| compound | space group | system | theory | remark | result |
|---|---|---|---|---|---|
| Au4Mo5Sc4 | I4/m | neutral Mo monovacancy (V_Mo), Mo-rich chemical potentials | ML-r²SCAN | - | E_f 1.91 eV |
| amorphous silicon tantalum strontium oxide (Ta/(Si+Ta+Sr) = 0.27, Sr/(Si+Ta+Sr) = 0.15) | - | - | an ML model of a learned potential | - | density 4.05 g/cm3 |
| KLiSi2 | I41/acd | - | ML-r²SCAN | - | G 14.4 GPa |
| Cu6MnV | Fm-3m | - | ML-r²SCAN | - | formation enthalpy 0.05 eV per atom |
| CTaO3N | P21 | - | ML-HSE | - | predicted Eg 3.82 eV |
| Co2In5Sb2Sc2(1 0 0) surface | P2/m | - | ML-r²SCAN | - | work function φ 4.34 eV |
| cubic calcium(110) deposited on tetragonal Ba3In2O6(001) | - | - | ML-r2SCAN+rVV10 with HSE06 band edges | this method failed a lab check | n-type Schottky barrier -0.48 eV |
| Ti-Ta-Si glass (35 at.% Ta and 23 at.% Si, balance Ti) | - | - | ML-r²SCAN | a learned potential made the glass | density 8.92 g/cm3 |